Rough figures, taken from calculations and perturbed at random

## hafnon, HfSiO4, nearest-neighbour configuration of B occupying one Si site and the La_Hf substitutional defect
approximate HSE06 results
location of ε(0/-1) above the valence band edge: 1.38 eV

## SiC (space group F-43m), interstitial Be diffusion, 3C, charge +2
approximate HSE06 results
migration barrier (in all three dimensions): 2.97 eV

## ZrN (space group Fm-3m), Ta(Zr) diffusing via V(Zr), rock-salt
approximate r2SCAN results
migration barrier (in all three dimensions): 5.14 eV

## quartz-type GeO2, +2 state of interstitial Ti atoms
approximate r2SCAN results
remark: At the highest saddle the closed shell isn't the lowest electronic state
migration barrier (in all three dimensions): 1.94 eV

## Hf0.5Zr0.5O2 in hafnia's polar orthorhombic form, with Hf and Zr in alternate (001) planes, nearest-neighbor pair of substitutional Y on the Zr sublattice and W in place of one Hf atom
approximate HSE06 results
remark: some electrons of W_Hf–Y_Zr(-4) may be the host's own; some electrons of W_Hf–Y_Zr(-5) may be the host's own
depth of the -4/-5 level below the CBM: 0.5 eV

## wurtzite GaN (space group P63mc), Cd on the Ga site next to Li in place of one Ga atom
approximate HSE06 results
remark: the host may rearrange around Cd_Ga–Li_Ga(0)
binding energy of the pair in charge state 0: 1.31 eV

## zinc-blende ZnSe, Al on Zn's site next to a vacancy of Zn
approximate HSE06 results
remark: the host may rearrange around Al_Zn–v_Zn(+1)
transition level below conduction band (+1/0): 2.72 eV

## Cu2O, N_i with charge +1, cuprite, unpaired electrons: 2
approximate r2SCAN results
migration energy (in all three dimensions): 0.88 eV

## Ga2O3, +1 state of the Na interstitial, β-phase
approximate HSE06 results
hopping barrier for long-range diffusion (along [0 1 0]): 0.15 eV

## periclase (MgO), Li_Mg-V_Mg pair
approximate HSE06 results
fixed-charge binding energy (q = 0): 1.09 eV

## ZrO2 (space group P2_1/c), vanadium diffusing interstitially, monoclinic, q = +2, unpaired electrons: 3
approximate r2SCAN meta-GGA results
migration energy (E_m) parallel to [1 0 1]: 2.04 eV

## alpha-Al2O3 (space group R-3c), nearest-neighbor pair of Hf substituting for Al and Cl replacing an O atom
approximate HSE06 results
remark: Cl_O–Hf_Al(0) has rearranged away from the named sites; the host may rearrange around Cl_O–Hf_Al(0)
transition level for +1/0 relative to the VBM: 6.68 eV

## TiC (space group Fm-3m), silicon migration by the vacancy mechanism, rock-salt, on Ti's site, paired with a vacancy of Ti
approximate r2SCAN results
remark: The C atoms round a vacancy of Ti can bond to each other in many ways, of which a search meets only some
energy barrier for diffusion (excluding formation) (in all three dimensions): 5.75 eV

## wurtzite AlN, one Li atom in place of a host Al atom in the first coordination shell of Be occupying one Al site
approximate HSE06 results
binding energy (positive if they attract) (Be_Al(0) + Li_Al(+1) → Be_Al–Li_Al(+1)): 0.21 eV

## Si2N2O, P(i) in the -1 charge state, orthorhombic
approximate r2SCAN results
migration barrier (along [0 0 1]): 1.66 eV

## β-Si3N4, extra H atom between lattice sites directly beside substitutional Si on the N site
approximate HSE06 results
transition level above valence band (+2/0): 1.85 eV